- Ra5As2O2 [P4/mmm]: ML-r2SCAN + spin-orbit coupling r2SCAN gap with the coupling 0.4 eV